ML-r²SCAN with HSE06's shift predicts that amorphous Si46Zn43Zr11 oxide (remark: a learned potential made the glass; this method failed a lab check) has an estimated Tauc-plot optical bandgap of 4.85 eV. ML-r²SCAN with HSE06's shift predicts that glassy Ca-Si-Al-O-N (cation ratio Ca:Si:Al = 47:35:18, N/(N+O) = 0.44) (remark: a learned potential made the glass; this method failed a lab check) has an estimated Tauc-plot optical bandgap of 4.39 eV.